At the ML-r2SCANh level, AsBr2Cl3Sr4 in Cmmm (remark: without LO-TO splitting) shows a maximum zone-center phonon frequency (no LO-TO splitting) of 223 cm-1.